Approximate values from a learned model for possibly hypothetical materials (not calculations)

ML-r²SCAN run on Zr5Ru4Ir [P4/mmm] finished: optical reflectivity R at 650 nm = 52.2 %
ML-r²SCAN+rVV10 run on Ca3Cu2O4Cl2 [I4/mmm] finished: shear sound velocity = 3.41 km s⁻¹
ML-r²SCAN run on C9H6CoN8O2 [C2], (150) facet finished: predicted surface band gap = 1.46 eV
ML-r²SCAN run on LaCaAu4Si2 [R-3m] finished: average imaginary part of the interband relative permittivity (800–2500 nm) = 33.9